Surrogate-model predictions for known or invented materials.

ML-r²SCAN+rVV10 gives amorphous Sb77S23 (remark: a learned potential made the glass) a tensile modulus of 29 GPa.
ML-r²SCAN+rVV10 gives glassy magnesium indium silicon oxide (In/(Mg+In+Si) = 0.23, Si/(Mg+In+Si) = 0.15) (remark: a learned potential made the glass) a tensile modulus of 115 GPa.
ML-r²SCAN gives melt-quenched amorphous Co-Zr-K (24 at.% Zr and 14 at.% K, balance Co) (remark: a learned potential made the glass; the modulus is about 15% above a fully relaxed glass's) a tensile modulus of 59 GPa.
ML-r²SCAN predicts that melt-quenched amorphous Ni-Fe-B (43 at.% Fe and 9 at.% B, balance Ni) (remark: a learned potential made the glass; the modulus is about 15% above a fully relaxed glass's) has a tensile modulus of 137 GPa.